Rough figures, taken from calculations and perturbed at random

| Formula | Space group | Case | Method | Remark | Result |
|---|---|---|---|---|---|
| diamond (C) | - | magnesium at a substitutional site complexed with sulfur at a substitutional site (Mg_C–S_C) | approximate hybrid DFT (HSE06) | - | binding energy Eb for (Mg_C–S_C)^{×} from Mg_C′ + S_C^{•} (positive = bound) 5.86 eV |
| BN | F-43m | Mn migration by the interstitial mechanism, zinc-blende, charge +2, unpaired electrons: 1 | approximate DFT (r2SCAN) | If the spin changes on the way, to 3 unpaired electrons, the barrier in r2SCAN could be as low as 2.72 eV; If the spin changes on the way, to 3 unpaired electrons, the barrier in HSE06 could be as low as 2.59 eV | Em (3D) 2.92 eV |
| w-AlN | - | beryllium substituting for aluminum complexed with gallium substituting for aluminum (Be_Al–Ga_Al) | approximate hybrid DFT (HSE06) | - | binding energy Eb for neutral defects (positive = bound) -0.21 eV |
| m-HfO2 | - | scandium substituting for hafnium complexed with zirconium substituting for hafnium (Sc_Hf–Zr_Hf) | approximate hybrid DFT (HSE06) | - | binding energy Eb for (Sc_Hf–Zr_Hf)^{×} from Sc_Hf^{×} + Zr_Hf^{×} (positive = bound) -0.05 eV |